Values estimated by a neural network for real and hypothetical materials (not calculations):

crystal	space group	case	method	remark	result
Rh	-	dilute solid solution of phosphorus	ML-DFT-r2SCAN	-	heat of solution from its element -0.6 eV
LiTaO3	C2/m, no. 12	neutral missing O atom (VO), μ_O at the O-rich limit	ML-DFT-r2SCAN	-	formation energy 6.2 eV
AlPt2Te4	C2/m, no. 12	(100) surface plane	an ML model of the study of adsorption in HSE06+D4 (starting from r²SCAN+rVV10's structures)	-	adsorption energy of H by HSE06+D4 -0.1 eV
ordered Hf0.5Zr0.5O2	P-1, no. 2	neutral missing Hf atom (VHf), μ_Hf at the Hf-rich limit	ML-DFT-r2SCAN	-	formation energy 15.8 eV
bilayer ITe2	-	-	ML-r²SCAN+rVV10	this method failed a lab check	work of separation 0.30 J/m²
Nb2Mo4Si5	Ibam, no. 72	(112) surface plane	ML-DFT-r2SCAN	-	surface energy 2.4 J/m²
Zn0.5625Cd0.4375S/In0.625Al0.25Ga0.125As0.1875P0.8125 on GaAs(110)	-	-	ML-HSE06 + SOC	this method failed a lab check	hole barrier from the first layer into the second -1.1 eV
Zr	P6/mmm	dilute Ga solute	ML-DFT-r2SCAN	-	heat of solution from its element -0.8 eV
SnCaLuInTe4	P2/m, no. 10	-	ML-DFT-r2SCAN	-	estimated band gap 0.7 eV
ordered SrMg0.5Zn0.5BeS3	Imm2, no. 44	Zn on the S site (ZnS)	ML-DD-RSH-CAM	further charges may be stable	transition level above valence band (0/-1) 3.5 eV
monoclinic V2O5(001) grown on rhombohedral B6O(0001)	-	-	ML-r²SCAN+rVV10 with HSE06 band edges	-	valence offset (film less substrate) -0.3 eV
amorphous Bi55Zn45 oxide	-	-	ML-r²SCAN+rVV10	a learned potential made the glass	formation energy -1.4 eV/atom